ML estimates for possibly hypothetical materials (not simulated directly):

We ran ML-r²SCAN, over all directions on rhombohedral Ac$_{2}$Te$_{2}$S (R$\bar{3}$m) and found that its mean electron mass is 0.51 electron masses.

We ran ML-r²SCAN on triclinic Cs$_{2}$In$_{2}$O$_{9}$V$_{2}$ (P$\bar{1}$) and found that its mean electron mass is 7.9 electron masses.

We ran ML-r²SCAN on rhombohedral Pb$_{3}$LiK$_{3}$O$_{8}$ (R$\bar{3}$m) and found that its mean electron mass is 0.43 electron masses.

We ran ML-HSE06 with spin-orbit coupling where it matters, over all directions on orthorhombic SiInAs (Imm2) and found that its mean electron mass is 0.177 electron masses.

We ran ML-r²SCAN on monoclinic Hg$_{8}$Ca$_{4}$S$_{3}$O$_{9}$ (Cm) and found that its mean electron mass is 0.44 electron masses.

We ran ML-r²SCAN+rVV10 on SrGeSe5S2 (P213) and found that its mean electron mass is 1.24 electron masses.

When triclinic RuTlK$_{2}$Br$_{6}$ (P$\bar{1}$) is calculated with ML-r²SCAN+rVV10, the mean electron mass is 4.2 electron masses.

We ran ML-r²SCAN on orthorhombic GaCaF$_{5}$ (P2$_{1}$2$_{1}$2$_{1}$) and found that its mean electron mass is 0.61 electron masses.

When monoclinic NiVO$_{5}$As (C2/c) is calculated with ML-r²SCAN+U, the mean electron mass is 2.9 electron masses.

We ran ML-r²SCAN on orthorhombic Ba$_{3}$Tl$_{2}$O$_{6}$ (Pbam) and found that its mean electron mass is 0.37 electron masses.

We ran ML-r²SCAN+rVV10 on monoclinic Rb$_{2}$Bi$_{2}$Te$_{3}$MoS$_{4}$ (C2/c) and found that its mean electron mass is 0.80 electron masses.

We ran ML-r²SCAN+rVV10 on monoclinic Se$_{32}$H$_{20}$Co$_{2}$V$_{2}$O$_{8}$ (C2/m) and found that its mean electron mass is 3.5 electron masses.

When Rb3Y2(AsO4)3 (C2/c) is calculated with ML-r²SCAN, the mean electron mass is 0.50 electron masses.

We ran ML-r²SCAN on tetragonal CdHgSi$_{2}$As$_{4}$ (I$\bar{4}$) and found that its mean electron mass is 0.059 electron masses.

When CdBi5Se3IO6 (Pc) is calculated with ML-r²SCAN+rVV10, the mean electron mass is 0.40 electron masses.

We ran ML-r²SCAN+rVV10 on tetragonal TlNaCs$_{2}$Cl$_{4}$ (P4$_{2}$/m) and found that its mean electron mass is 0.86 electron masses.